Surrogate-model predictions

## CuAu-type InGaAs2, substitutional Sb on the In site and the C_As substitutional defect side by side, an ordered alloy
estimated HSE06 results
complex binding energy with E_F at mid-gap: 0.66 eV

## zinc-blende AlAs, Ga_Al-In_Al complex
surrogate HSE06 results
energy gain upon Ga_Al(0) + In_Al(0) → Ga_Al–In_Al(0): 0.02 eV

## aluminum nitride, defect pair of vanadium in an interstitial position and substitutional niobium on the aluminum site
estimated HSE06 results
binding energy (positive if they attract) (Nb_Al(-1) + vanadium_i(0) → Nb_Al–vanadium_i(-1)): 2 eV

## zinc-blende ZnS, vacant Zn site with As on the S sublattice as its nearest neighbour
ML-HSE06 results
remark: shallow levels aren't counted
+2/+1 transition level relative to the CBM (downward): 2.92 eV

## SiC, substitutional F on the Si sublattice diffusing with a Si vacancy, q = +1, 4H
ML-estimated HSE06 results
migration barrier: 7.07 eV

## rutile GeO2 (space group P42/mnm), Ag replacing a Ge atom next to an Al_Ge substitution
ML-HSE06 results
neutral binding energy: 0.91 eV

## monoclinic HfO2, 1NN complex of one Ni atom in an interstitial position with Te substituting for O
ML-estimated HSE06 results
remark: shallow levels aren't counted
transition level above valence band (+4/+2): 1.48 eV

## ZnO, interstitial Ru atom in charge state +3, wurtzite
surrogate HSE06 results
migration barrier: 1.38 eV